Estimates for ideal, clean interfaces

Calculations on nickel monoaluminide (110) on top of corundum-type indium oxide (0001) with ML-predicted r²SCAN+rVV10 (remark: this method failed a lab check: a work of adhesion's change between two substrates) yield a W_sep of 2.1 J/m².
With ML-predicted r²SCAN+rVV10, we obtain for a bismuth oxyfluoride (001) (P4/nmm)/4H silicon carbide (11-20) stack a W_sep of 2 J/m².
With ML-predicted r²SCAN+rVV10, we obtain for a Nb3Au(100) (Pm-3n)/YCu5(10-10) (P6/mmm) stack a W_sep of 3.5 J/m².
With ML-predicted r²SCAN+rVV10, we obtain for Fm-3m Cu(100) on F-43m ZnS(111)A (remark: this method failed a lab check: work of separation) a W_sep of 1.3 J/m².
Calculations on Fd-3m NdPt2(100) on Pnma GdScO3(100) with ML-predicted r²SCAN+rVV10 (remark: this method failed a lab check: work of separation) yield a W_sep of 1.9 J/m².
Calculations on a SrPd5(10-10) (P6/mmm)/LiGa(111) (Fd-3m) stack with ML-predicted r²SCAN+rVV10 yield a W_sep of 2.7 J/m².
Calculations on Imm2 Cu2SnTe3(101) on P63/mmc MoTe2(0001) with ML-predicted r²SCAN+rVV10 (remark: this method failed a lab check: work of separation) yield a W_sep of 0.4 J/m².
With ML-predicted r²SCAN+rVV10, we obtain for an actinium(110) (Fm-3m)/zinc germanium arsenide (101) (I-42d) stack (remark: this method failed a lab check: work of separation) a W_sep of 2.1 J/m².
With ML-predicted r²SCAN+rVV10, we obtain for a molybdenum phosphide (10-10) (P-6m2)/cobalt distannide (100) (I4/mcm) stack a W_sep of 1.5 J/m².
With ML-predicted r²SCAN+rVV10, we obtain for a lead(100) (Fm-3m)/titanium dioxide (100) (P42/mnm) stack (remark: this method failed a lab check: work of separation) a W_sep of 0.4 J/m².
Calculations on a Sc3InN(100) (Pm-3m)/yttrium phosphide (100) (Fm-3m) stack with ML-predicted r²SCAN+rVV10 yield a W_sep of 1.5 J/m².
Calculations on P63/mmc Os(0001) on I4/mmm Ba2ZnN2(110) with ML-predicted r²SCAN+rVV10 (remark: this method failed a lab check: work of separation) yield a W_sep of 2.2 J/m².
With ML-predicted r²SCAN+rVV10, we obtain for an iron carbide (110) (Pnma)/CoPt(101) (P4/mmm) stack a W_sep of 4.4 J/m².
With ML-predicted r²SCAN+rVV10, we obtain for a scandium trialuminide (110) (Pm-3m)/barium trisulfide (001) (P-421m) stack (remark: this method failed a lab check: work of separation) a W_sep of 2.4 J/m².
With ML-predicted r²SCAN+rVV10, we obtain for a strontium(10-10) (P63/mmc)/trinickel silicide (100) (Pm-3m) stack a W_sep of 2.5 J/m².
With ML-predicted r²SCAN+rVV10, we obtain for a copper(110) (Fm-3m)/Nb2Se9(001) (P-1) stack (remark: this method failed a lab check: work of separation) a W_sep of 1.4 J/m².